1. Ti3C2Cl2/monolayer phosphorene contact: ML-r2SCAN+rVV10 with HSE06 band edges (remark: this method failed a lab check) Schottky barrier height for electrons 0.72 eV
2. ZrSiS/monolayer PtS2 contact: ML-r2SCAN+rVV10 with HSE06 band edges (remark: this method failed a lab check) Schottky barrier height for electrons 0.72 eV
3. Mg (10-10)/monolayer WS2 contact: ML-r2SCAN+rVV10 with HSE06 band edges (remark: this method failed a lab check) Schottky barrier height for electrons 0.39 eV
4. monolayer ZrS2 on TiN(100): ML-r2SCAN+rVV10 with HSE06 band edges (remark: this method failed a lab check) Schottky barrier height for electrons 0.28 eV
5. monolayer WSSe (S side down) on Tl(0001): ML-r2SCAN+rVV10 with HSE06 band edges (remark: this method failed a lab check) Schottky barrier height for electrons 0.21 eV
6. VN (100)/monolayer SnS contact: ML-r2SCAN+rVV10 with HSE06 band edges (remark: this method failed a lab check) Schottky barrier height for electrons 0.60 eV
7. Mg (0001)/monolayer MoS2 contact: ML-r2SCAN+rVV10 with HSE06 band edges (remark: this method failed a lab check) Schottky barrier height for electrons 0.39 eV
8. AuIn2 (111)/monolayer TiS3 contact: ML-r2SCAN+rVV10 with HSE06 band edges (remark: this method failed a lab check) Schottky barrier height for electrons 0.17 eV